Rough figures, taken from calculations and perturbed at random

Q: What does approximate HSE06 give for the 1NN complex of C on the O sublattice with C on the O sublattice in alpha-Al2O3 [R-3c] (remark: a level of C_O–C_O may be missing)?
A: The -1/-2 level, VBM-referenced is 5.28 eV.

Q: What does approximate HSE06 give for a missing Ga atom beside substitutional B on the Ga sublattice in wurtzite GaN (remark: B_Ga–v_Ga can rearrange into a lower defect)?
A: The ε(0/-1) measured down from the conduction band edge is 2.13 eV.

Task: estimate the approximate HSE06 result for Si on Hf's site next to interstitial Li in monoclinic HfO2.
Answer: association energy for Si_Hf(0) + Li_i(+1) → Si_Hf–Li_i(+1) 1.16 eV

Q: What does approximate HSE06 give for the nearest-neighbour pair of O substituting for C and the C_Si substitutional defect in 4H-SiC?
A: The binding energy (positive if they attract) (C_Si(0) + O_C(0) → C_Si–O_C(0)) is 2.24 eV.